Surrogate-model predictions

At the ML-predicted hybrid DFT (HSE06) level, the Te–Al complex (Te_O–Al_Ga) in ZnGaInO4 (P2/m) (long-range-ordered alloy) (remark: shallow levels aren't counted) shows a (2+/0) thermodynamic transition level below the conduction band edge of 1.76 eV. At the ML-hybrid DFT (HSE06) level, Li on Al's site next to interstitial H in alpha-Al2O3 (R-3c) shows a complex binding energy (Li_Al (q = +1) + H_i (q = +1) -> (Li_Al-H_i) (q = +2), energy released on pairing) of 0.62 eV. According to surrogate hybrid DFT (HSE06), the Mn–Pt complex (Mn_i–Pt_Si) in Si (remark: shallow levels aren't counted) has a (+/0) thermodynamic transition level above the valence band edge of 0.67 eV. According to estimated hybrid DFT (HSE06), the Na–In complex (Na_i–In_Zn) in ZnO has a complex binding energy (In_Zn (q = +1) + Na_i (q = +1) -> (In_Zn-Na_i) (q = +2), energy released on pairing) of -0.48 eV. According to estimated hybrid DFT (HSE06), the Cr–P complex (Cr_i–P_Ge) in zinc blende SiGe (long-range-ordered alloy) has a complex binding energy (Fermi level in the middle of the gap, energy released on pairing) of -0.02 eV. At the surrogate hybrid DFT (HSE06) level, the P–Cu complex (P_N–Cu_Ga) in GaN shows a complex binding energy (neutral defects, energy released on pairing) of 1.33 eV. According to ML-estimated hybrid DFT (HSE06), the O–Si complex (O_i–Si_O) in α-quartz SiO2 has a complex binding energy (Fermi level in the middle of the gap, energy released on pairing) of 5.43 eV. At the surrogate hybrid DFT (HSE06) level, the Te–S complex (Te_C–S_C) in 4H-SiC shows a complex binding energy (Fermi level at the valence band maximum, energy released on pairing) of -1.71 eV.